Neural-network predictions for known or invented materials (not calculations):

ML-r²SCAN+rVV10 run on molybdenum dioxide (MoO2) in R3m, no. 160, Mo–O antisite pair, charge: 0 finished: formation energy of a close antisite pair = 12.43 eV
ML-r2SCAN run on NiSr8Au6 in R-3, no. 148 finished: estimated bandgap = 0.00 eV
ML-PBEsol run on GaCu2Ti3 (112) surface in P4/mmm, no. 123 finished: vacuum work function = 4.24 eV
ML-r2SCAN run on Sr2SiGeO6 (100) surface in Pm-3m, no. 221 finished: surface formation energy = 1.14 J m⁻²
ML-r²SCAN+rVV10 with HSE06 band edges run on R-3m Ti5Al2C3(0001) on C2/m Ga2O3(100) (remark: this method failed a lab check) finished: Schottky barrier height for electrons = -0.05 eV
ML-r2SCAN run on SnIn5Cu3 in P-3m1, no. 164 finished: estimated bandgap = 0.00 eV
an ML model of a learned potential run on melt-quenched amorphous Ge5Si4Sb29Se62 (at.%) finished: specific mass = 4.75 g/cc
ML-r²SCAN+rVV10 run on Y2GePTe2 in P-4m2, (211) surface finished: surface formation energy = 0.74 J m⁻²
ML-r²SCAN+rVV10 run on La4Bi3Br in P41212 finished: bulk modulus B = 51.6 GPa
ML-r2SCAN run on Ti3Ir on amorphous ZrO2 with 7 O/nm² between them (remark: a learned potential made the glass) finished: unrelaxed work of separation = 3.91 J m⁻²
ML-r²SCAN with hybrid band edges run on 1L-WSe2 covered by Zr0.3Si0.7O2 (remark: a learned potential made the glass; this method failed a lab check) finished: electron barrier height = 1.75 eV
ML-r²SCAN+rVV10 run on amorphous Zn52Cu37N11 oxide (remark: a learned potential made the glass) finished: Young's modulus of elasticity = 79 GPa
ML-r2SCAN run on melt-quenched amorphous SnO2–ZnO–In2O3 (54.2 mol% SnO2, 41.7 mol% ZnO, 4.2 mol% In2O3) (remark: a learned potential made the glass) finished: εs = 14.7
ML-r²SCAN+rVV10 run on Pb4SeCl6 in Cm, no. 8, at 300 K finished: lattice contribution to thermal conductivity in the isotopically pure limit = 0.56 W/m·K
ML-r²SCAN+rVV10 with HSE06 band edges run on BiPO4 (10-10) [P3121]/Si (100) [Fd-3m] finished: VBM of the film relative to the substrate = -3.01 eV
ML-HSE06 run on rubidium hexachlorotellurate (Rb2TeCl6) in P21/c, no. 14 finished: electronic dielectric constant = 3.14